Estimates from a network trained on simulations for real and hypothetical materials (not first-principles results).

formula & space group & functional & remark & result \\
\hline
monoclinic In₃Pt₂Sr₂ & C2/m & ML-r²SCAN & - & reflectance (550 nm) 53.3 % \\
YRhSi & P213 & ML-r²SCAN & - & mean phonon frequency 192 cm-1 \\
triclinic Ni₂VMg & P1 & ML-r²SCAN & - & spin polarisation at Fermi level 17 % \\
orthorhombic SrBi₂Ta₂O₉(110) with a cubic NaCl(100) overlayer & - & ML-r2SCAN+rVV10 with HSE06 band edges & - & conduction offset (film less substrate) 2.43 eV \\
hexagonal Hf₄N₂AsP & P6̄m2 & ML-r²SCAN & - & absorption of a small sphere in water (700 to 1350 nm) 4.63 μm²/μm³ \\
zirconium barium oxide glass (Ba/(Zr+Ba) = 0.15) & - & ML-r2SCAN+rVV10 & a learned potential made the glass & mean bond length 2.260 Å \\
CoGaPdO4 & P4122 & ML-r2SCAN+U & - & predicted gap slope with log volume -1.41 eV \\
tetragonal NiNb₄As & P4/mcc & ML-r²SCAN & - & reflectance (550 nm) 58.8 % \\